Machine-learning estimates (not first-principles results):

| formula | space group | theory | longitudinal sound speed [km/s] |
|---|---|---|---|
| Rh₂Sn₅Ni₄Sc₂Zr₄ | R3m | ML-r2SCAN | 5.37 |
| AgNi₄Y | F4̄3m | ML-r2SCAN | 5.28 |
| Au₇Mg₉Ca₆Sr₃ | Cm | ML-r2SCAN | 3.37 |
| Fe₃Sc₂Lu₅B₅C₅ | P3̄1m | ML-r2SCAN | 5.75 |
| TiRhSi2 | Cmcm | ML-r2SCAN | 6.57 |
| TaGa12 | I4/mmm | ML-r2SCAN | 3.88 |
| VCo4Sn2 | Cmmm | ML-r2SCAN+rVV10 | 5.08 |
| Rh₁₂Mo₃Sn₁₁ | Cmme | ML-r2SCAN | 4.97 |
| ReRa₂NaO₆ | Fm3̄m | ML-r2SCAN+rVV10 | 4.35 |
| TiTe | Fm3̄m | ML-r2SCAN | 4.52 |
| Nb₂VY | P4/mmm | ML-r2SCAN | 4.70 |
| Sr5Hf4S13 | I4/mmm | ML-r2SCAN+rVV10 | 5.05 |
| AlTi₄GeN₂ | P6̄m2 | ML-r2SCAN | 8.05 |
| Ti₃NaC₂O₂ | R3̄m | ML-r2SCAN | 9.09 |
| InHgSbTe | R3m | ML-r2SCAN | 3.12 |
| scheelite-type BiLiF₄ | - | ML-r2SCAN | 4.22 |